Rough figures, taken from calculations and perturbed at random

Formula  Space group  Case  Theory  Remark  Result
orthorhombic Si2N2O  -  nitrogen replacing an oxygen atom beside carbon replacing a nitrogen atom  approximate HSE06  -  ε(-1/-2) − E_V 3.31 eV
sapphire (Al2O3)  -  F substituting for O paired with an extra, interstitial O atom  approximate HSE06  the host may rearrange around F_O–O_i(+1); F_O–O_i(-1) has rearranged away from the named sites  transition level above valence band (+1/-1) 2.07 eV
SiGe, ordered as zinc blende (the real alloy is random)  -  O_i defect immediately neighbouring one H atom in an interstitial position  approximate HSE06  -  transition level above valence band (+1/-1) 0.6 eV
4H-SiC  -  vanadium-on-Si substitution adjacent to a S-on-C substitution  approximate HSE06  -  transition level above valence band (+3/+2) -0.12 eV
zinc-blende ZnTe  -  substitutional P on the Te site next to P substituting for Te  approximate HSE06  -  transition level above valence band (0/-2) 0.17 eV
monoclinic ZrO2  -  Sr_Zr-Sr_Zr complex  approximate HSE06  the host may rearrange around Sr_Zr–Sr_Zr(0); the host may rearrange around Sr_Zr–Sr_Zr(-2)  ε(0/-2) referenced to the valence band edge 1.22 eV
wurtzite GaN  P63mc  N_i-N_i pair  approximate HSE06  -  thermodynamic +2/+1 level above the valence band 1.49 eV
m-HfO2  -  Al_Hf-Y_Hf pair  approximate HSE06  the host may rearrange around Al_Hf–Y_Hf(0)  transition level above valence band (0/-2) 1.67 eV